Estimates, from a fitted model

For each compound: ML-estimated lattice constant a [nm]; ML-estimated Debye temperature θ_D [kelvins]
ordered Mg₀.₅Cd₀.₅SiP₂ (I-4) 0.5673 400
CsS2 (I4/mmm) 0.821 130
Ag-Cu compound Ag₀.₉₄Cu₀.₀₆ (Fm-3m) 0.5777 230
cadmium mercury telluride Cd₀.₇Hg₀.₃Te (P6₃mc) 0.4699 150
Cr-Ni-Pt compound Cr₂NiPt (P4/mmm) 0.3145 430
aluminum barium silicide Al₃Ba₁₂Si₄ (I-43d) 0.989 160
CsRb₂GeF₇ (P4/mbm) 0.860 210
cadmium palladium manganese telluride Cd₀.₂₀₂₅Pd₀.₈₁Mn₀.₉₇₅Te₁.₀₁₂₅ (F-43m) 0.734 170
Ba₂IN (R-3m) 0.4233 160
Ca₂SrMnNb₂O₉ (P-3m1) 0.5567 490
strontium iridium fluoride SrIrF₆ (R-3) 0.647 240
Eu2AsI (R-3m) 0.4811 180
nickel copper cobalt sulfide Ni₀.₉Cu₀.₁Co₂S₄ (Fd-3m) 0.957 390
Cs2Ge4PtH2N4O (P61) 0.923 270
Cd2CoSi2S7 (P-421m) 0.682 290
Cd0.9Nb3O0.8S5.2 (P6322) 0.713 300
Co-Mo compound Co₅.₆Mo₇.₄ (R-3m) 0.5794 440
Cs6BaSe4 (P63mc) 0.916 120
palladium manganese oxide PdMnO₂ (R-3m) 0.3018 390
LiSi₄Rh (I4/mcm) 0.673 530
LaO (lanthanum monoxide) (Fm-3m) 0.5096 350
Yb-Cr compound YbCr (Pm-3m) 0.4242 190
dysprosium aluminum cobalt germanide Dy₂Al₄CoGe₂ (I4/mmm) 0.4126 360
ErPdP (P-62m) 0.707 290